Read every value below as a machine-learned estimate of what the stated method would give, not as a calculation or measurement. Some random noise has been added.

For a system consisting of one Mo atom in an interstitial position located at the Si(001)/amorphous Sc0.6La0.4O1.5 boundary (remark: an idealized interface; a learned potential made the glass), the surrogate r2SCAN energy of segregation (dopant at the optimal interface site minus dopant in the semiconductor) is -0.02 eV.
Here the pair stabilization energy (energy saved by combining two neutral defects into a neutral complex) for Hf at an interstitial site adjacent to the S interstitial in germanium is given by surrogate HSE06 as 1.0 eV.
The surrogate r2SCAN functional places the interface segregation energy (lowest-energy interface site minus semiconductor bulk site) for an extra Ag atom between lattice sites in the interfacial region of CrGe/Si(111) (remark: an idealized interface) at -1.31 eV.
Using surrogate r2SCAN, we find that the energy of segregation (dopant at the optimal interface site minus dopant in the semiconductor) for a single Hf interstitial at the plane of contact between Zr5Ge3 and Si(110) (remark: an idealized interface) is -1.79 eV.
For reference, the surrogate r2SCAN work of adhesion (energy per area to part the interface into relaxed surfaces, leaving the impurity where the energy is lower) for Ag(111) bonded to spinel-type MgAl2O4(001) with a sheet density of 3.1e14 O atoms per cm² in between (remark: not checked against measurements) is about 0.67 J/m².
